Surrogate-model predictions for materials that may not exist (not simulated directly):

ML-r2SCAN+rVV10 predicts that melt-quenched amorphous In₂₂.₂Zn₁₃.₂Al₄.₃Ga₃O₅₇.₄ (remark: a learned potential made the glass) has a density of 6.1 g/cm³.
ML-r2SCAN+rVV10 gives melt-quenched amorphous Al₂₁.₄Hf₁₄Ti₁.₅O₆₃.₁ (remark: a learned potential made the glass) a density of 6.1 g/cm³.
ML-r2SCAN+rVV10 gives amorphous Sn37In30Zn17Ge16 oxide (remark: a learned potential made the glass) a density of 6.2 g/cm³.
ML-r2SCAN+rVV10 gives melt-quenched amorphous SnGeSe (atomic ratio Sn:Ge:Se = 13:6:81) (remark: a learned potential made the glass) a density of 4.5 g/cm³.
ML-r²SCAN predicts that a-GaHfB (atomic ratio Ga:Hf:B = 75:13:12) (remark: a learned potential made the glass) has a density of 7.6 g/cm³.
ML-r²SCAN gives amorphous Fe68B20Nb12 (remark: a learned potential made the glass) a density of 7.6 g/cm³.
ML-r2SCAN+rVV10 predicts that amorphous Hf75Al25 oxynitride with 46% N (remark: a learned potential made the glass) has a density of 8.7 g/cm³.
ML-r2SCAN+rVV10 gives melt-quenched amorphous Al₃₅.₅B₅.₈O₅₂.₃N₆.₅ (remark: a learned potential made the glass) a density of 3.0 g/cm³.
ML-r2SCAN+rVV10 gives amorphous Si82Al10Ba8 oxynitride with 30% N (remark: a learned potential made the glass) a density of 2.9 g/cm³.
ML-r2SCAN+rVV10 gives amorphous Zn79W15Ge6 oxide (remark: a learned potential made the glass) a density of 5.9 g/cm³.
ML-r2SCAN+rVV10 predicts that melt-quenched amorphous Sr₃₁Hf₈.₇Si₃.₉O₅₆.₃ (remark: a learned potential made the glass) has a density of 5.3 g/cm³.
ML-r²SCAN gives a-TaAlSi (atomic ratio Ta:Al:Si = 52:12:36) (remark: a learned potential made the glass) a density of 11.1 g/cm³.